| Compound | Symmetry | Theory | Im ε_inter at ħω = 3 eV |
|---|---|---|---|
| Mg₁₅Ge | P-6m2 | ML-r²SCAN | 3.75 |
| BaRu2Sn2 | Pmmn | ML-r²SCAN | 8.9 |
| CsPt₂Bi₂ | C2/m | ML-r²SCAN | 9.5 |
| Ta₃BRu₂ | P4/mmm | ML-r²SCAN | 24.1 |
| Sm₂U₂AlZnPd₂ | R-3m | ML-r²SCAN | 12.1 |
| Sr₂PtSn₆ | P-3m1 | ML-r²SCAN | 14.7 |
| Y6Rh2Pb | Immm | ML-r²SCAN | 12.5 |
| Y₃Ag₉WAu | R-3m | ML-r²SCAN | 7.05 |
| Pd₆Sn₂Ge | Pnma | ML-r²SCAN | 10.0 |
| Ca₂Rh₂Sb | C2/c | ML-r²SCAN | 9.7 |
| Ga₄Sb₃As₂Rh₁₂O₃ | Cmcm | ML-r2SCAN+rVV10 | 12.7 |
| GeTa₃O₆ | P6₃/mcm | ML-r²SCAN | 4.92 |